# Approximate values from a learned model for known or invented materials (not calculations)

When Hg₀.₁₈₇₅Zn₀.₂₅Cd₀.₄₃₇₅Mg₀.₁₂₅Te/HgCdTe (Hg fraction 0.5625) on a (001) CdTe substrate is calculated with ML-HSE06 + spin-orbit coupling (remark: this method failed a lab check), the electron barrier from the first layer into the second is -0.61 eV.
We ran ML-HSE06 + spin-orbit coupling on Cd₀.₅₆₂₅Mg₀.₄₃₇₅S₀.₈₇₅Te₀.₁₂₅/InP on a (001) InP substrate (remark: this method failed a lab check) and found that its electron barrier from the first layer into the second is -0.22 eV.
We ran ML-HSE06 + spin-orbit coupling on InAlSb (In fraction 0.0625)/Al₀.₅₆₂₅Ga₀.₄₃₇₅As₀.₈₇₅P₀.₁₂₅ on a (001) GaSb substrate (remark: this method failed a lab check) and found that its electron barrier from the first layer into the second is -0.71 eV.
We ran ML-HSE06 + spin-orbit coupling on Si/InGaAs (In fraction 0.1875) on a (001) Si₀.₂₅Ge₀.₇₅ substrate (remark: this method failed a lab check) and found that its electron barrier from the first layer into the second is 0.45 eV.
When Ge/AlAsP (P fraction 0.1875) on a (001) InP substrate is calculated with ML-HSE06 + spin-orbit coupling (remark: this method failed a lab check), the electron barrier from the first layer into the second is 0.23 eV.
When In₀.₆₈₇₅Al₀.₃₁₂₅As₀.₇₅Sb₀.₂₅/In₀.₅Al₀.₅As₀.₆₂₅Sb₀.₃₇₅ on a (110) GaSb substrate is calculated with ML-HSE06 + spin-orbit coupling (remark: this method failed a lab check), the electron barrier from the first layer into the second is 0.30 eV.
When HgMgSe (Hg fraction 0.25)/AlGaSb (Al fraction 0.25) on a (001) InAs substrate is calculated with ML-HSE06 + spin-orbit coupling (remark: this method failed a lab check), the electron barrier from the first layer into the second is 0.57 eV.
We ran ML-HSE06 + spin-orbit coupling on CdSe/AlAs0.125Sb0.875 on InP(001) (remark: this method failed a lab check) and found that its electron barrier from the first layer into the second is 1.09 eV.
We ran ML-HSE06 + spin-orbit coupling on In₀.₈₁₂₅Ga₀.₁₈₇₅As₀.₆₈₇₅P₀.₃₁₂₅/InAs on a (110) AlSb substrate (remark: this method failed a lab check) and found that its electron barrier from the first layer into the second is -0.03 eV.
We ran ML-HSE06 + spin-orbit coupling on In₀.₃₁₂₅Ga₀.₆₈₇₅As₀.₁₂₅Sb₀.₈₇₅/In₀.₆₂₅Al₀.₁₂₅Ga₀.₂₅As₀.₆₈₇₅Sb₀.₃₁₂₅ on a (001) In₀.₁₂₅Al₀.₈₇₅Sb substrate (remark: this method failed a lab check) and found that its electron barrier from the first layer into the second is -0.30 eV.
When AlGaN (Al fraction 0.125)/In₀.₂₅Al₀.₄₃₇₅Ga₀.₃₁₂₅N on a (0001) GaN substrate is calculated with ML-HSE06 + spin-orbit coupling (remark: this method failed a lab check), the electron barrier from the first layer into the second is -0.36 eV.
We ran ML-HSE06 + spin-orbit coupling on InAs/In₀.₃₇₅Al₀.₆₂₅As₀.₁₂₅Sb₀.₈₇₅ on a (001) AlP substrate (remark: this method failed a lab check) and found that its electron barrier from the first layer into the second is 0.42 eV.
When Al₀.₈₁₂₅Ga₀.₁₈₇₅P₀.₇₅Sb₀.₂₅/Ge on a (110) In₀.₃₁₂₅Al₀.₂₅Ga₀.₄₃₇₅As substrate is calculated with ML-HSE06 + spin-orbit coupling (remark: this method failed a lab check), the electron barrier from the first layer into the second is -0.27 eV.
We ran ML-HSE06 + spin-orbit coupling on In₀.₈₁₂₅Ga₀.₁₈₇₅As₀.₆₈₇₅P₀.₃₁₂₅/In₀.₃₁₂₅Al₀.₆₈₇₅As₀.₉₃₇₅P₀.₀₆₂₅ on a (001) GaAs substrate (remark: this method failed a lab check) and found that its electron barrier from the first layer into the second is 0.66 eV.
We ran ML-HSE06 + spin-orbit coupling on Al₀.₅₆₂₅Ga₀.₄₃₇₅As₀.₈₇₅Sb₀.₁₂₅/In₀.₂₅Ga₀.₇₅As₀.₅Sb₀.₅ on a (001) GaAs substrate (remark: this method failed a lab check) and found that its electron barrier from the first layer into the second is -0.29 eV.
When In0.5Al0.5As/In0.25Al0.75P on GaAs(001) is calculated with ML-HSE06 + spin-orbit coupling (remark: this method failed a lab check), the electron barrier from the first layer into the second is -0.19 eV.
When GaAs0.5Sb0.5/In0.0625Al0.5Ga0.4375As0.375Sb0.625 on InP(001) is calculated with ML-HSE06 + spin-orbit coupling (remark: this method failed a lab check), the electron barrier from the first layer into the second is 0.50 eV.
When In₀.₂₅Ga₀.₇₅As₀.₇₅Sb₀.₂₅/AlGaAs (Al fraction 0.375) on a (001) InAs substrate is calculated with ML-HSE06 + spin-orbit coupling (remark: this method failed a lab check), the electron barrier from the first layer into the second is 0.37 eV.
When In0.1875Ga0.8125As0.5P0.5/Ge0.9375Sn0.0625 on GaAs(001) is calculated with ML-HSE06 + spin-orbit coupling (remark: this method failed a lab check), the electron barrier from the first layer into the second is -0.18 eV.
We ran ML-HSE06 + spin-orbit coupling on Al₀.₄₃₇₅Ga₀.₅₆₂₅P₀.₆₈₇₅Sb₀.₃₁₂₅/InGaP (In fraction 0.875) on a (001) GaAs substrate (remark: this method failed a lab check) and found that its electron barrier from the first layer into the second is -0.35 eV.
When InP/HgCdSe (Hg fraction 0.1875) on a (001) InP substrate is calculated with ML-HSE06 + spin-orbit coupling (remark: this method failed a lab check), the electron barrier from the first layer into the second is -0.52 eV.
When Si₀.₁₈₇₅Ge₀.₆₈₇₅Sn₀.₁₂₅/In₀.₅₆₂₅Al₀.₄₃₇₅As₀.₃₇₅P₀.₆₂₅ on a (001) AlP substrate is calculated with ML-HSE06 + spin-orbit coupling (remark: this method failed a lab check), the electron barrier from the first layer into the second is 0.09 eV.
We ran ML-HSE06 + spin-orbit coupling on AlAsSb (Sb fraction 0.125)/GaAsP (P fraction 0.875) on a (001) GaAs substrate (remark: this method failed a lab check) and found that its electron barrier from the first layer into the second is 0.04 eV.
We ran ML-HSE06 + spin-orbit coupling on SiGe (Ge fraction 0.96875)/GaPSb (Sb fraction 0.375) on a (110) In₀.₃₇₅Al₀.₆₂₅As substrate (remark: this method failed a lab check) and found that its electron barrier from the first layer into the second is 0.50 eV.